Estimates for ideal, clean interfaces

1T'-MoTe₂(001) with a tetragonal TiSb₂(101) overlayer | surrogate r2SCAN+rVV10 | interfacial work of separation: 0.53 J m-2
orthorhombic LaAsTe(101) with a rhombohedral RbLuSe₂(11-20) overlayer | surrogate r2SCAN+rVV10 | interfacial work of separation: 0.58 J m-2
P6/mmm SrPd5(11-21) on P6/mmm ThIr5(11-21) | surrogate r2SCAN+rVV10 | interfacial work of separation: 4.24 J m-2
orthorhombic CoB(110) with a hexagonal Ti₂AlC(0001) overlayer | surrogate r2SCAN+rVV10 | interfacial work of separation: 5.36 J m-2